# Neural-network predictions for materials that may not exist (not simulated directly)

With ML-r2SCAN+D3, we obtain for amorphous Ge6Se94 (remark: a learned potential made the glass) a formation energy per atom of 0.05 eV per atom. With ML-r²SCAN, we obtain for Te0.87Al0.13O0.97N0.65 glass (remark: a learned potential made the glass) a formation energy per atom of -1.10 eV per atom. With ML-r2SCAN+D3, we obtain for amorphous As16Si28Ga18S38 (remark: a learned potential made the glass) a formation energy per atom of -0.35 eV per atom. Calculations on SiO2-Y2O3-Ta2O5 glass (molar ratio 85.7:10.9:3.4) with ML-r²SCAN (remark: a learned potential made the glass) yield a formation energy per atom of -3.07 eV per atom. Calculations on amorphous Si51Al31Ti18 oxynitride with 12% N with ML-r²SCAN (remark: a learned potential made the glass) yield a formation energy per atom of -2.74 eV per atom. With ML-r²SCAN, we obtain for amorphous Sb63Fe37 oxide (remark: a learned potential made the glass) a formation energy per atom of -1.90 eV per atom. With ML-r2SCAN+D3, we obtain for Te44Ge37Sb19 glass (remark: a learned potential made the glass) a formation energy per atom of 0.06 eV per atom. Calculations on Sr0.59Si0.35Ti0.06O0.75N0.44 glass with ML-r²SCAN (remark: a learned potential made the glass) yield a formation energy per atom of -2.39 eV per atom. Calculations on Si0.61Mg0.35Ti0.04O1.04N0.41 glass with ML-r²SCAN (remark: a learned potential made the glass) yield a formation energy per atom of -2.36 eV per atom. With ML-r²SCAN, we obtain for amorphous Mg88Sc10Y2 oxide (remark: a learned potential made the glass) a formation energy per atom of -2.83 eV per atom. Calculations on amorphous Si79Zn21 oxynitride with 7% N with ML-r²SCAN (remark: a learned potential made the glass) yield a formation energy per atom of -2.61 eV per atom. With ML-r²SCAN, we obtain for amorphous Si44Al42La14 oxynitride with 22% N (remark: a learned potential made the glass) a formation energy per atom of -2.67 eV per atom.